Rough figures, taken from calculations and perturbed at random

With approximate HSE06, we obtain for Fe on Ga's site next to interstitial Be in α-GaN a binding energy of the +1 complex of 2.04 eV.
Calculations on the first-neighbour pair formed by the F_i defect and the Mg_Si substitutional defect in quartz (SiO2) (space group P3221) with approximate HSE06 (remark: Mg_Si–F_i(0) can rearrange into a lower defect; Mg_Si–F_i can rearrange into a lower defect; the host may rearrange around Mg_Si(0); F_i can rearrange into a lower defect) yield a binding energy of the complex formed via Mg_Si(0) + F_i(0) → Mg_Si–F_i(0) of 1.88 eV.
With approximate HSE06, we obtain for Sr occupying one Zr site next to a single Sr atom replacing Zr in monoclinic ZrO2 an energy gain upon Sr_Zr(-2) + Sr_Zr(-2) → Sr_Zr–Sr_Zr(-4) of -0.15 eV.
With approximate HSE06, we obtain for the nearest-neighbour configuration of the Al-on-Hf substitution and one F atom in place of a host O atom in HfZrO4 (space group Pc) (an ordered alloy) (remark: the host may rearrange around Al_Hf(+1)) a binding energy at E_F = the host's own trapped hole's level of 0.4 eV.